Estimates, from a fitted model

For each compound: ML-estimated energy gap [eV]; ML-estimated formation enthalpy [eV/atom]; ML-estimated Debye temperature [K]
Na₀.₉₅H₀.₀₅O₂, 2.1 -0.90 332
In₀.₅₃Ga₀.₄₇P, 1.9 -0.43 356
CrH₀.₁₅Cl₀.₈₅O [Pmmn, #59], 2.5 -1.89 331
NaGd0.4Er0.6S2, 3.7 -2.08 299
B₀.₉Al₀.₁P, 2.1 -0.52 876
Sr₂NiP₂ [I4/mmm, #139], 0.58 -1.02 299
Ba₂P₂ZnO₈, 6.2 -2.97 362
V₀.₈₅Cr₀.₁₅Sb₂O₅, 2.1 -1.84 299
Rb₂Nd₂Ti₃O₁₀, 3.4 -3.28 445
Li₀.₈K₀.₂NbO₃, 3.6 -2.77 527
Mn₀.₉₈Fe₀.₀₂Nb₂O₆, 2.4 -2.75 471
Br6Cl15Cs11Mn3Si, 4.7 -2.00 146
NdHfInO₅, 4.1 -3.19 416
NaHSe, 3.6 -0.70 204
Rb2ZrCl4F2, 5.1 -2.71 193
Li₂P₂Pb₃SeS₈, 2.1 -0.66 209
Ba₄Mg(CCs₂)₄F₂, 1.5 -0.65 115
Ga₀.₄₆Sb₁.₅₄Te₀.₁₅, 0.58 -0.15 208
Ag₀.₉₅Pb₀.₀₅BiP₂S₆, 1.7 -0.31 219
In₂CuS₄, 1.1 -0.64 252
CuNb₂PS₁₀, 1.5 -0.64 250
CsCe₂AgS₄, 2.0 -1.88 208
Al₀.₉₁Ga₀.₀₉As₀.₅₆Sb₀.₄₄ [F4̄3m, #216], 1.6 -0.41 333
Sn₂Bi₂S₇, 1.2 -0.44 217
TlNi₃P₄H₈NO₁₆, 4.0 -1.64 426
GeLaNaO₄ [Pna2₁, #33], 5.1 -2.75 402
Rb₃FeBr₅, 2.9 -1.64 140
Zn2Sn0.95V0.05GeP4 [I-4], 1.7 -0.27 390
SbNi₀.₁₂In₀.₈₈O₄ [P2/c, #13], 3.3 -1.76 483
KBa₆SmBi₄O₁₄, 3.1 -2.35 247
CeTl₂P₂S₆.₃Se₀.₇, 2.3 -0.89 191
Mg₂.₅Zn₀.₅N₂, 2.7 -0.80 637